compound, symmetry, theory, ε′(633 nm)
VFeZn2, C222, ML-r2SCAN, 3.0
Ag2Sr6Ba, No. 52, ML-r2SCAN, -8.1
Sn15Mg5Y24SbP3, No. 65, ML-r2SCAN, 6.0
GaHfNi2, No. 225, ML-r2SCAN, 4.5
Pt5PdMg6, No. 29, ML-r2SCAN, -10.3
La2UGe6Rh6, No. 139, ML-r2SCAN, 2.3
Y2ScH6, Immm, ML-r2SCAN, 4.5
Rh6ScRu, P4/mmm, ML-r2SCAN, -26.0
AuMn2TaN, No. 123, ML-r2SCAN, 5.2
Mg5SrSi3, No. 63, ML-r2SCAN, 22.6
FePd4La2Ge3, No. 115, ML-r2SCAN, -3.1
Zr8TiMo3As3Au4N, No. 111, ML-r2SCAN, 5.3
SbNiTe, No. 156, ML-r2SCAN+rVV10, -2.4
Sc3C2, Fddd, ML-r2SCAN, 6.5
Fe4Zr5, No. 193, ML-r2SCAN, -2.6
Zn3Mg3Hf12Sr2, No. 12, ML-r2SCAN, -0.8